{"formula": "Zr2AgC", "sg": "Cmcm", "xc": "ML-r2SCAN", "heat of formation [eV per atom]": -0.56}
{"formula": "Ti2Pt3Ag", "sg": "P4mm", "xc": "ML-r2SCAN", "shear modulus of elasticity [GPa]": 71}